ScRu₃Al₂ (Cmmm, no. 65) by ML-r2SCAN meta-GGA -> formation energy -0.64 eV/atom
Y2Ir2In (C2/c) by ML-r2SCAN meta-GGA -> formation energy -0.85 eV/atom
CsKSnSe2S (C2/m) by ML-r2SCAN+rVV10 -> formation energy -1.10 eV/atom
K₂Na₂CeS₄ (C2/m, no. 12) by ML-r2SCAN+rVV10 -> formation energy -1.65 eV/atom